Estimates for ideal, clean interfaces

{"compound": "Pm-3m RuAl(100)/Pm-3m SrMg(110) interface", "method": "ML-r2SCAN+rVV10", "W_sep [J m-2]": 3.04}
{"compound": "P63/mmc ZrNi3(10-10) on Fd-3m Fe3O4(111)", "method": "ML-r2SCAN+rVV10", "W_sep [J m-2]": 3.22}
{"compound": "P63/mmc Ti2AlC(0001)/P6322 Ni3N(10-11) interface", "method": "ML-r2SCAN+rVV10", "W_sep [J m-2]": 4.73}
{"compound": "R-3c LaAlO3(01-12)/Fdd2 Ag2O3(010) interface", "method": "ML-r2SCAN+rVV10", "W_sep [J m-2]": 2.11}
{"compound": "R3m GeTe(11-20)/I-42d AgAlS2(101) interface", "method": "ML-r2SCAN+rVV10", "W_sep [J m-2]": 0.67}
{"compound": "Fm-3m LaMg3(110)/Fd-3m SrPd2(110) interface", "method": "ML-r2SCAN+rVV10", "W_sep [J m-2]": 2.51}
{"compound": "P4/mmm TaRu(101) on R3c BiAlO3(11-20)", "method": "ML-r2SCAN+rVV10", "remark": "this method failed a lab check: work of separation", "W_sep [J m-2]": 3.67}
{"compound": "Fm-3m Co2FeAl(110)/P-3m1 Ag2F(10-10) interface", "method": "ML-r2SCAN+rVV10", "W_sep [J m-2]": 2.09}
{"compound": "P-3m1 HfTe2(0001) on P-3m1 SiTe2(0001)", "method": "ML-r2SCAN+rVV10", "W_sep [J m-2]": 0.36}
{"compound": "I41/amd Sn(100)/P63/mmc BN(0001) interface", "method": "ML-r2SCAN+rVV10", "remark": "this method failed a lab check: work of separation", "W_sep [J m-2]": 0.36}
{"compound": "Pmmn CuTe(001)/P-3m1 SrMg2Sb2(0001) interface", "method": "ML-r2SCAN+rVV10", "remark": "this method failed a lab check: work of separation", "W_sep [J m-2]": 0.45}
{"compound": "P21/m Ta2Se3(10-1)/Ia-3 Sc2O3(100) interface", "method": "ML-r2SCAN+rVV10", "remark": "this method failed a lab check: work of separation", "W_sep [J m-2]": 0.94}
{"compound": "4H SiC(11-20)/Pcca BiGaO3(001) interface", "method": "ML-r2SCAN+rVV10", "W_sep [J m-2]": 2.1}
{"compound": "P42/mnm RuO2(110) on R-3m Ba3Nb2O8(01-12)", "method": "ML-r2SCAN+rVV10", "remark": "this method failed a lab check: work of separation", "W_sep [J m-2]": 1.27}
{"compound": "Fm-3m Pd(111)/P63/mmc MnSb(10-10) interface", "method": "ML-r2SCAN+rVV10", "W_sep [J m-2]": 2.85}
{"compound": "I41/a BaWO4(101)/Cmce P(010) interface", "method": "ML-r2SCAN+rVV10", "W_sep [J m-2]": 0.28}
{"compound": "I4/mcm CuAl2(110) on Pm-3m VTc(110)", "method": "ML-r2SCAN+rVV10", "W_sep [J m-2]": 3.83}
{"compound": "Pnma SrHfO3(010) on Fm-3m KH(100)", "method": "ML-r2SCAN+rVV10", "W_sep [J m-2]": 1.62}
{"compound": "Fm-3m NbC(100)/Pmn21 Cu2HgSiS4(110) interface", "method": "ML-r2SCAN+rVV10", "remark": "this method failed a lab check: work of separation", "W_sep [J m-2]": 0.73}
{"compound": "Ta(110) on Zr-ended SrZrO3(010) (orthorhombic perovskite structure)", "method": "ML-r2SCAN+rVV10", "remark": "this method failed a lab check: a work of adhesion's change between two substrates", "W_sep [J m-2]": 1.98}
{"compound": "Fm-3m LaH2(110) on I41/amd YSi2(101)", "method": "ML-r2SCAN+rVV10", "W_sep [J m-2]": 1.49}
{"compound": "R-3m La2GeI2(0001)/Cmc21 Sr2Nb2O7(010) interface", "method": "ML-r2SCAN+rVV10", "W_sep [J m-2]": 0.26}
{"compound": "P63/mmc NbSe2(0001)/Im-3m Cs(100) interface", "method": "ML-r2SCAN+rVV10", "W_sep [J m-2]": 1.22}
{"compound": "Pnma Co2Si(100)/Pnma GeSe(001) interface", "method": "ML-r2SCAN+rVV10", "remark": "this method failed a lab check: work of separation", "W_sep [J m-2]": 2.51}